ordered Y2Al0.125Ga0.875N3 in I-42d | ML-r²SCAN | ε∞ (r2SCAN): 6.90
AcGeF7 in P2_1/c | ML-r²SCAN0 | electronic part of the relative permittivity (εel): 2.05
Sr4Zr5Si4O22 in C2/m, (20-1) surface plane, from the bulk band edges | ML-r²SCAN | IP: 7.05 eV
NaLu(CO3)2 in C2/c, sodium diffusing interstitially, ion charge: 3, path: the easiest | ML-r²SCAN+rVV10 on a learned potential's paths | Em: 0.31 eV
amorphous Mg2Sc2O5 on Ge | ML-r²SCAN with hybrid band edges (remark: a learned potential made the glass; this method failed a lab check) | conduction band offset (Mg2Sc2O5 relative to Ge): 2.69 eV
ordered Mg0.5Zn0.5Se in P-4m2, Cu_Zn defect | an ML model of the study of a defect (r²SCAN+rVV10, against HSE06's band edges) (remark: further charges may be stable) | defect formation energy at mid-gap under the most favorable growth conditions: 0.34 eV
LaAgSe2 in P2_12_12_1, (001) surface plane | ML-r²SCAN+rVV10 | IP: 5.86 eV
Tb2CuO4 in Cmce | ML-r²SCAN+U (remark: 4f levels left out) | estimated band gap: 1.44 eV